{"compound": "junction between AlAs and AlAs1−xPx (x = 0.0625) on GaAs(110)", "method": "ML-HSE06+SOC", "remark": "this method failed a lab check", "valence-band offset (AlAs minus AlAs0.9375P0.0625) [eV]": 0.03}
{"compound": "junction between CdSe and CdTe on ZnTe(001)", "method": "ML-HSE06+SOC", "remark": "this method failed a lab check", "valence-band offset (CdSe minus CdTe) [eV]": -0.98}
{"compound": "In0.125Al0.875As/Al0.5625Ga0.4375P0.8125Sb0.1875 on GaAs(001)", "method": "ML-HSE06+SOC", "remark": "this method failed a lab check", "valence-band offset (In0.125Al0.875As minus Al0.5625Ga0.4375P0.8125Sb0.1875) [eV]": -0.17}
{"compound": "junction between AlxGa1−xAs (x = 0.75) and In0.125Ga0.875As0.3125P0.6875 on InP(110)", "method": "ML-HSE06+SOC", "remark": "this method failed a lab check", "valence-band offset (Al0.75Ga0.25As minus In0.125Ga0.875As0.3125P0.6875) [eV]": -0.22}
{"compound": "junction between InxAl1−xAs (x = 0.4375) and ZnSe1−xTex (x = 0.3125) on InP(001)", "method": "ML-HSE06+SOC", "remark": "this method failed a lab check", "valence-band offset (In0.4375Al0.5625As minus ZnSe0.6875Te0.3125) [eV]": 0.15}
{"compound": "junction between ZnTe and In0.875Al0.125As0.875Sb0.125 on GaSb(001)", "method": "ML-HSE06+SOC", "remark": "this method failed a lab check", "valence-band offset (ZnTe minus In0.875Al0.125As0.875Sb0.125) [eV]": -0.15}
{"compound": "junction between AlAs1−xPx (x = 0.8125) and AlxGa1−xP (x = 0.8125) on Ge(110)", "method": "ML-HSE06+SOC", "remark": "this method failed a lab check", "valence-band offset (AlAs0.1875P0.8125 minus Al0.8125Ga0.1875P) [eV]": -0.02}
{"compound": "junction between GaAs1−xSbx (x = 0.3125) and InxGa1−xP (x = 0.4375) on Zn0.5Cd0.3125Mg0.1875Te(001)", "method": "ML-HSE06+SOC", "remark": "this method failed a lab check", "valence-band offset (GaAs0.6875Sb0.3125 minus In0.4375Ga0.5625P) [eV]": 0.47}
{"compound": "junction between AlAs and In0.4375Al0.5625As0.375P0.625 on In0.25Ga0.75As(001)", "method": "ML-HSE06+SOC", "remark": "this method failed a lab check", "valence-band offset (AlAs minus In0.4375Al0.5625As0.375P0.625) [eV]": 0.06}
{"compound": "Si0.125Ge0.875/Si0.375Ge0.625 on Si0.78125Ge0.21875(001)", "method": "ML-HSE06+SOC", "remark": "this method failed a lab check", "valence-band offset (Si0.125Ge0.875 minus Si0.375Ge0.625) [eV]": 0.26}
{"compound": "junction between InAs and Al0.0625Ga0.9375As0.0625Sb0.9375 on Hg0.5Cd0.5S(001)", "method": "ML-HSE06+SOC", "remark": "this method failed a lab check", "valence-band offset (InAs minus Al0.0625Ga0.9375As0.0625Sb0.9375) [eV]": -0.61}
{"compound": "junction between In0.1875Al0.375Ga0.4375Sb and In0.4375Al0.125Ga0.4375As on InP(110)", "method": "ML-HSE06+SOC", "remark": "this method failed a lab check", "valence-band offset (In0.1875Al0.375Ga0.4375Sb minus In0.4375Al0.125Ga0.4375As) [eV]": 0.89}
{"compound": "junction between InxGa1−xP (x = 0.125) and InxAl1−xP (x = 0.3125) on GaAs(001)", "method": "ML-HSE06+SOC", "remark": "this method failed a lab check", "valence-band offset (In0.125Ga0.875P minus In0.3125Al0.6875P) [eV]": 0.46}
{"compound": "junction between Al0.8125Ga0.1875As0.375Sb0.625 and In0.625Al0.125Ga0.25As on InAs0.6875Sb0.3125(001)", "method": "ML-HSE06+SOC", "remark": "this method failed a lab check", "valence-band offset (Al0.8125Ga0.1875As0.375Sb0.625 minus In0.625Al0.125Ga0.25As) [eV]": 0.05}
{"compound": "junction between InAs1−xPx (x = 0.6875) and ZnxCd1−xS (x = 0.125) on InP(001)", "method": "ML-HSE06+SOC", "remark": "this method failed a lab check", "valence-band offset (InAs0.3125P0.6875 minus Zn0.125Cd0.875S) [eV]": 1.07}
{"compound": "junction between InxGa1−xP (x = 0.8125) and ZnTe on InAs(001)", "method": "ML-HSE06+SOC", "remark": "this method failed a lab check", "valence-band offset (In0.8125Ga0.1875P minus ZnTe) [eV]": -0.11}
{"compound": "In0.5625Al0.1875Ga0.25As/In0.25Al0.6875Ga0.0625As on GaP0.75Sb0.25(001)", "method": "ML-HSE06+SOC", "remark": "this method failed a lab check", "valence-band offset (In0.5625Al0.1875Ga0.25As minus In0.25Al0.6875Ga0.0625As) [eV]": 0.36}
{"compound": "junction between InxGa1−xAs (x = 0.125) and AlAs1−xPx (x = 0.75) on Al0.75Ga0.25P(001)", "method": "ML-HSE06+SOC", "remark": "this method failed a lab check", "valence-band offset (In0.125Ga0.875As minus AlAs0.25P0.75) [eV]": 1.17}
{"compound": "junction between AlP1−xSbx (x = 0.0625) and MgS1−xSex (x = 0.75) on InP(001)", "method": "ML-HSE06+SOC", "remark": "this method failed a lab check", "valence-band offset (AlP0.9375Sb0.0625 minus MgS0.25Se0.75) [eV]": 1.59}
{"compound": "In0.625Al0.0625Ga0.3125As/In0.1875Ga0.8125As0.9375P0.0625 on GaAs(001)", "method": "ML-HSE06+SOC", "remark": "this method failed a lab check", "valence-band offset (In0.625Al0.0625Ga0.3125As minus In0.1875Ga0.8125As0.9375P0.0625) [eV]": 0.15}
{"compound": "GaSb/In0.1875Al0.8125As0.9375Sb0.0625 on In0.125Al0.875Sb(001)", "method": "ML-HSE06+SOC", "remark": "this method failed a lab check", "valence-band offset (GaSb minus In0.1875Al0.8125As0.9375Sb0.0625) [eV]": 0.63}
{"compound": "junction between In0.1875Al0.125Ga0.6875As and AlP1−xSbx (x = 0.25) on Ge(110)", "method": "ML-HSE06+SOC", "remark": "this method failed a lab check", "valence-band offset (In0.1875Al0.125Ga0.6875As minus AlP0.75Sb0.25) [eV]": 0.37}
{"compound": "AlSb/In0.75Al0.25As0.6875Sb0.3125 on InP(001)", "method": "ML-HSE06+SOC", "remark": "this method failed a lab check", "valence-band offset (AlSb minus In0.75Al0.25As0.6875Sb0.3125) [eV]": 0.08}
{"compound": "junction between Si1−xGex (x = 0.59375) and Si0.5Ge0.46875Sn0.03125 on Si0.375Ge0.625(001)", "method": "ML-HSE06+SOC", "remark": "this method failed a lab check", "valence-band offset (Si0.40625Ge0.59375 minus Si0.5Ge0.46875Sn0.03125) [eV]": 0.04}
{"compound": "Si0.21875Ge0.78125/Si0.0625Ge0.84375Sn0.09375 on Si0.25Ge0.75(110)", "method": "ML-HSE06+SOC", "remark": "this method failed a lab check", "valence-band offset (Si0.21875Ge0.78125 minus Si0.0625Ge0.84375Sn0.09375) [eV]": -0.38}
{"compound": "junction between Si0.34375Ge0.5625Sn0.09375 and In0.625Al0.1875Ga0.1875P on In0.125Ga0.875As(001)", "method": "ML-HSE06+SOC", "remark": "this method failed a lab check", "valence-band offset (Si0.34375Ge0.5625Sn0.09375 minus In0.625Al0.1875Ga0.1875P) [eV]": 0.93}
{"compound": "junction between InAs1−xPx (x = 0.9375) and In0.9375Ga0.0625As0.3125P0.6875 on InP(001)", "method": "ML-HSE06+SOC", "remark": "this method failed a lab check", "valence-band offset (InAs0.0625P0.9375 minus In0.9375Ga0.0625As0.3125P0.6875) [eV]": -0.15}
{"compound": "ZnS0.875Te0.125/Si0.0625Ge0.9375 on Si0.5Ge0.5(001)", "method": "ML-HSE06+SOC", "remark": "this method failed a lab check", "valence-band offset (ZnS0.875Te0.125 minus Si0.0625Ge0.9375) [eV]": -1.55}
{"compound": "junction between GaAs1−xSbx (x = 0.0625) and Si0.75Ge0.21875Sn0.03125 on GaAs(110)", "method": "ML-HSE06+SOC", "remark": "this method failed a lab check", "valence-band offset (GaAs0.9375Sb0.0625 minus Si0.75Ge0.21875Sn0.03125) [eV]": 0.00}
{"compound": "Ga0.375Al0.625As0.125P0.875/Ge on Al0.875Ga0.125As(001)", "method": "ML-HSE06+SOC", "remark": "this method failed a lab check", "valence-band offset (Ga0.375Al0.625As0.125P0.875 minus Ge) [eV]": -1.22}
{"compound": "GaAs0.375P0.625/In0.0625Al0.375Ga0.5625As0.125P0.875 on GaAs(001)", "method": "ML-HSE06+SOC", "remark": "this method failed a lab check", "valence-band offset (GaAs0.375P0.625 minus In0.0625Al0.375Ga0.5625As0.125P0.875) [eV]": 0.32}
{"compound": "junction between In0.375Al0.3125Ga0.3125P and In0.6875Ga0.3125As0.5P0.5 on Al0.0625Ga0.9375As0.4375P0.5625(001)", "method": "ML-HSE06+SOC", "remark": "this method failed a lab check", "valence-band offset (In0.375Al0.3125Ga0.3125P minus In0.6875Ga0.3125As0.5P0.5) [eV]": -0.66}